Formula  Symmetry  System  Theory  Remark  Result
trigonal AsMg₄P₃Ra₂  P-3m1, no. 164  -  ML-HSE06  -  predicted band gap 1.69 eV
monoclinic MnPO₄·H₂O  C2/c, no. 15  -  ML-r2SCAN+U  -  bulk modulus 71 GPa
junction between β-In₀.₅Ga₁.₅O₃ and β-AlIn₀.₅Ga₀.₅O₃ (substrate: β-Ga₂O₃(001))  -  -  an ML model of a dielectric-dependent hybrid + spin-orbit coupling  this method failed a lab check  electron barrier from the first layer into the second 0.46 eV
NaCoRe3As4  C2/m  -  ML-r2SCAN  -  phonon-limited resistivity at 300 K 127 μΩ cm
Ba7ScTaS11  Pm  (10-1) surface  ML-r2SCAN+rVV10  -  surface energy 0.57 J/m2
Li6Pd5Pt10  I4/mmm  -  ML-r2SCAN  -  formation energy -0.40 eV/atom
monoclinic KS₅Sc₃  C2/m, no. 12  -  ML-r2SCAN  -  bulk modulus 49.4 GPa
triclinic C₁₈H₁₄ClN₃O₃ (001)  P-1, no. 2  -  ML-r2SCAN+U  -  ionization energy 5.54 eV
rhombohedral Cu₉S₅ (10-14)  R-3m, no. 166  -  an ML model of the study of adsorption in HSE06+D4 (starting from r2SCAN's structures)  -  adsorption energy of H by HSE06+D4 -0.08 eV
monoclinic MoO₂ (010)/orthorhombic SrSi₆N₈ (010)  -  -  ML-r2SCAN+rVV10 with HSE06 band edges  this method failed a lab check  electron barrier 2.69 eV
Sn15GeS32  R-3m  (02-21) surface  ML-r2SCAN  -  ionization energy 5.93 eV
tetragonal Be₅SeTe₄  I-4, no. 82  temperature: 300  ML-r2SCAN  -  mean lattice thermal conductivity with one isotope of each element at 300 K by the Boltzmann equation in r2SCAN 57 W/(m K)